## HgGa4P4Se [R3m], N on Se's site
ML-r2SCAN with HSE06 band edges results
remark: further charges may be stable
trap level Et − Ev (0/-): 0.1 eV

## Ra2AlGaO5 [Imma, orthorhombic], substitutional cobalt on the gallium site
ML-r2SCAN with HSE06 band edges results
remark: further charges may be stable
trap level Et − Ev (0/-): 2.6 eV

## AgGeO(AsO4) [C2/c, monoclinic], substitutional nitrogen on the oxygen site
ML-HSE06 results
remark: further charges may be stable
trap level Et − Ev (0/-): 1.2 eV

## MgCdZn2Se4 [I-42m], Li on Cd's site
ML-r2SCAN+rVV10 with HSE06 band edges results
remark: further charges may be stable
trap level Et − Ev (0/-): 0.3 eV

## LaFe4Au3O12 [Im-3], interstitial H
ML-DD-RSH-CAM results
remark: further charges may be stable
trap level Et − Ev (0/-): 3.1 eV

## InSbF6 [R-3, rhombohedral], missing fluorine atom
ML-DD-RSH-CAM results
remark: further charges may be stable
trap level Et − Ev (0/-): 3.0 eV

## C10H8CdN2O4S [P-421m, tetragonal], missing sulfur atom
ML-r2SCAN+rVV10 with HSE06 band edges results
remark: further charges may be stable
trap level Et − Ev (0/-): 2.6 eV

## Ba2GeO4 [P21/c, monoclinic], substitutional potassium on the barium site
ML-HSE06 results
remark: further charges may be stable
trap level Et − Ev (0/-): 0.8 eV

## alpha-ZrW2O8, substitutional aluminum on the zirconium site
ML-r2SCAN with HSE06 band edges results
remark: further charges may be stable
trap level Et − Ev (0/-): 1.7 eV

## MgBaO2 [Pmc21, orthorhombic], substitutional lithium on the magnesium site
ML-HSE06 results
remark: further charges may be stable
trap level Et − Ev (0/-): 0.8 eV

## SrTaF7 [P21/m, monoclinic], substitutional tungsten on the tantalum site
ML-r2SCAN with HSE06 band edges results
remark: further charges may be stable
trap level Et − Ev (0/-): 6.2 eV

## ThSi3Ag2S3O6 [P21/c, monoclinic], missing silver atom
ML-DD-RSH-CAM results
remark: further charges may be stable
trap level Et − Ev (0/-): 0.9 eV

## CuZnGaSe3 [Cm, monoclinic], substitutional lithium on the zinc site
ML-r2SCAN with HSE06 band edges results
remark: further charges may be stable
trap level Et − Ev (0/-): 0.1 eV

## Y4Hf3O12 [P-1, triclinic], substitutional niobium on the hafnium site
ML-DD-RSH-CAM results
remark: further charges may be stable
trap level Et − Ev (0/-): 5.6 eV

## LaPS4 [I41/acd], Pr on La's site
ML-HSE06 results
remark: further charges may be stable; 4f levels left out
trap level Et − Ev (0/-): 3.2 eV

## WS2 [P63/mmc], O on S's site
ML-r2SCAN+rVV10 with HSE06 band edges results
remark: further charges may be stable
trap level Et − Ev (0/-): 1.7 eV

## Cu2HgSiSe3S [Cm, monoclinic], substitutional carbon on the selenium site
ML-r2SCAN with HSE06 band edges results
remark: further charges may be stable
trap level Et − Ev (0/-): 0.3 eV

## MgZn7O8 [Cm], N on O's site
ML-r2SCAN with HSE06 band edges results
remark: further charges may be stable
trap level Et − Ev (0/-): 1.7 eV

## Sr5Si2N6 [C2/m, monoclinic], interstitial nitrogen
ML-r2SCAN with HSE06 band edges results
remark: further charges may be stable
trap level Et − Ev (0/-): 1.7 eV

## Be2Ge2As3P [C2], Ni on Ge's site
ML-r2SCAN with HSE06 band edges results
remark: further charges may be stable
trap level Et − Ev (0/-): 0.4 eV

## TmAgTe2 [P3m1, trigonal], substitutional cobalt on the thulium site
ML-r2SCAN+rVV10 with HSE06 band edges results
remark: further charges may be stable; 4f levels left out
trap level Et − Ev (0/-): 0.1 eV

## SiO2 [C2221, orthorhombic], substitutional nitrogen on the oxygen site
ML-HSE06 results
remark: further charges may be stable
trap level Et − Ev (0/-): 3.7 eV

## K4Y2Sn5Se10 [C2/m, monoclinic], yttrium antisite on the tin site
ML-DD-RSH-CAM results
remark: further charges may be stable
trap level Et − Ev (0/-): 1.5 eV

## BaNiO2 [Cmcm], interstitial H
ML-r2SCAN with HSE06 band edges results
remark: further charges may be stable
trap level Et − Ev (0/-): 1.8 eV

## Au2ZnSiTeS3 [Cm, monoclinic], missing silicon atom
ML-HSE06 results
remark: further charges may be stable
trap level Et − Ev (0/-): 0.5 eV

## ScSbSe3 [P21/m], As on Sb's site
ML-r2SCAN+rVV10 with HSE06 band edges results
remark: further charges may be stable
trap level Et − Ev (0/-): 0.8 eV

## ScSbTe3 [Pnma, orthorhombic], substitutional magnesium on the scandium site
ML-r2SCAN+rVV10 with HSE06 band edges results
remark: further charges may be stable
trap level Et − Ev (0/-): 0.0 eV

## Cu3TaSe4 [P-43m], Cu vacancy
ML-DD-RSH-CAM results
remark: further charges may be stable
trap level Et − Ev (0/-): 0.3 eV

## K2SeO3 [P-3], O vacancy
ML-DD-RSH-CAM results
remark: further charges may be stable
trap level Et − Ev (0/-): 6.7 eV

## BaSr2Si3O9 [P-1, triclinic], missing oxygen atom
ML-r2SCAN with HSE06 band edges results
remark: further charges may be stable
trap level Et − Ev (0/-): 6.3 eV

## LiIO4·3H2O [P63mc, hexagonal], missing oxygen atom
ML-HSE06 results
remark: further charges may be stable
trap level Et − Ev (0/-): 3.7 eV

## Cu2AlBSe4 [I-4, tetragonal], substitutional vanadium on the copper site
ML-r2SCAN with HSE06 band edges results
remark: further charges may be stable
trap level Et − Ev (0/-): 2.0 eV